Estimates from a network trained on simulations for materials that may not exist (not simulated directly).

zinc metatitanate (No. 161), N-for-O substitution (N<sub>O</sub>) / an ML model of the study of a defect (r2SCAN, against HSE06's band edges) (remark: further charges may be stable) / defect's formation energy in mid-gap, under the growth that favours it: 2.11 eV
LiCuO (No. 139), interstitial Cl (Cl<sub>i</sub>), in the growth that favours it most / ML-r2SCAN with HSE06 band edges (remark: further charges may be stable) / formation energy with Fermi level in mid gap: 2.34 eV
YInTe<sub>6</sub>As<sub>6</sub>Se<sub>5</sub> (No. 44), vacant Se site (Va<sub>Se</sub>) / an ML model of the study of a defect (r2SCAN+rVV10, against HSE06's band edges) (remark: further charges may be stable) / defect's formation energy in mid-gap, under the growth that favours it: 1.09 eV
ZnMo2O7 (P21), Li on Zn's site, in the growth that favours it most / ML-r2SCAN with HSE06 band edges (remark: further charges may be stable) / formation energy with Fermi level in mid gap: 0.77 eV
AgGa<sub>3</sub>As<sub>2</sub>Se<sub>2</sub> (No. 66), Li-for-Ga substitution (Li<sub>Ga</sub>) / an ML model of the study of a defect (r2SCAN+rVV10, against HSE06's band edges) (remark: further charges may be stable) / defect's formation energy in mid-gap, under the growth that favours it: 1.47 eV
wurtzite-kesterite copper zinc silicon sulfide, interstitial H (H<sub>i</sub>), in the growth that favours it most / ML-r2SCAN with HSE06 band edges (remark: further charges may be stable) / formation energy with Fermi level in mid gap: 1.92 eV
Sr2Sn (Pnma), Rh on Sn's site, in the growth that favours it most / ML-r2SCAN with HSE06 band edges (remark: further charges may be stable) / formation energy with Fermi level in mid gap: 1.16 eV
Ga<sub>7</sub>S<sub>10</sub> (No. 155), F-for-S substitution (F<sub>S</sub>), in the growth that favours it most / ML-r2SCAN+rVV10 with HSE06 band edges (remark: further charges may be stable) / formation energy with Fermi level in mid gap: 1.06 eV